| Crystal | Symmetry | Method | Estimated band gap [eV] |
|---|---|---|---|
| Ir2CrGe | I4/mmm | ML-HSE06 hybrid DFT | 0.0 |